A fitted model's guesses for real and hypothetical materials (not first-principles results)

Compound & Space group & Method & Result \\
\hline
SnNi12Cr6V5 & P4/nmm, No. 129 & ML-DFT-r2SCAN & plasma energy 2.28 eV \\
Ba2MgZn3In4 & P-4m2 & ML-DFT-r2SCAN & plasma energy 4.82 eV \\
Ga2Pd9Hf & P4/mmm, No. 123 & ML-DFT-r2SCAN & plasma energy 3.49 eV \\
Pd3Zn12CeBa3 & C2/m, No. 12 & ML-DFT-r2SCAN & plasma energy 2.78 eV \\
InAl3Cu2 & Cmmm, No. 65 & ML-DFT-r2SCAN & plasma energy 7.34 eV \\
PtCoHf2 & P4/mmm, No. 123 & ML-DFT-r2SCAN & plasma energy 4.55 eV \\
Sr4BaGe2 & Cmmm, No. 65 & ML-DFT-r2SCAN & plasma energy 1.78 eV \\
Rh2MgN2 & I4/mmm, No. 139 & ML-DFT-r2SCAN & plasma energy 4.56 eV \\
TaS2MoCo2 & Fmm2, No. 42 & ML-DFT-r2SCAN & plasma energy 1.78 eV \\
Ga2PtSc3 & P4/mmm, No. 123 & ML-DFT-r2SCAN & plasma energy 3.87 eV \\
GeIr5 & Cmmm, No. 65 & ML-DFT-r2SCAN & ħω_p (r²SCAN) 4.74 eV \\
MnV3MoRu5Pt2 & Pmm2 & ML-DFT-r2SCAN & plasma energy 3.22 eV \\
In3La5 & P-62m, No. 189 & ML-DFT-r2SCAN & plasma energy 1.73 eV \\
Fe3Ti2Mg & P4/mmm, No. 123 & ML-DFT-r2SCAN & plasma energy 3.69 eV \\
AlFeGe2 & P4/nmm, No. 129 & ML-DFT-r2SCAN & plasma energy 3.85 eV \\
In3PdIrTi3 & P-6, No. 174 & ML-DFT-r2SCAN & plasma energy 2.57 eV \\